Calculated results with some random noise added

alpha-Al2O3 in R-3c, vacant Al site
functional: approximate HSE06
remark: v_Al(+3) can rearrange into a lower defect; the host may rearrange around v_Al(+3); v_Al(+2) can rearrange into a lower defect; the host may rearrange around v_Al(+2); v_Al can rearrange into a lower defect
transition level above valence band (+3/+2): -0.1 eV

β-Ga2O3, Ca on Ga's site next to In on Ga's site
functional: approximate HSE06
ε(+1/0) referenced to the valence band edge: 0.49 eV

beta-Si3N4 in P63/m, germanium substituting for silicon paired with magnesium substituting for silicon
functional: approximate HSE06
remark: Ge_Si–Mg_Si(-2) is lower with its parts further apart; Ge_Si–Mg_Si(-4) has rearranged away from the named sites; some electrons of Ge_Si–Mg_Si(-4) may be the host's own; Ge_Si–Mg_Si(-4) may not be converged
ε(-2/-4) − E_V: 5.06 eV

bulk 2H-MoS2, F on S's site next to F on S's site
functional: approximate HSE06
remark: F_S–F_S(+2) has its parts in two layers
+2/+1 level, VBM-referenced: 0.4 eV